Machine-learning estimates, not calculations

## LaGa₂(0001) on top of NdCd(100)
ML-predicted r²SCAN+rVV10 results
W_sep: 2.51 J/m2

## YbHg(100) on top of LaZn(110)
ML-predicted r²SCAN+rVV10 results
W_sep: 2 J/m2

## ZnSe(100) on top of SrTiO₃(110)
ML-predicted r²SCAN+rVV10 results
W_sep: 0.68 J/m2

## BiOF(001) on top of Mg₂Si(111)
ML-predicted r²SCAN+rVV10 results
W_sep: 1.09 J/m2

## BaNb₇O₉(001) on top of Cd(101̄1)
ML-predicted r²SCAN+rVV10 results
W_sep: 0.85 J/m2

## Al(110) on top of RbHoS₂(0001)
ML-predicted r²SCAN+rVV10 results
remark: this method failed a lab check: work of separation
W_sep: 0.23 J/m2

## Pnma Cr3C(010) on R-3c InF3(01-12)
ML-predicted r²SCAN+rVV10 results
remark: this method failed a lab check: work of separation
W_sep: 2.26 J/m2

## GeSb₂Te₄(0001) on top of Li₃P(101̄0)
ML-predicted r²SCAN+rVV10 results
W_sep: 0.4 J/m2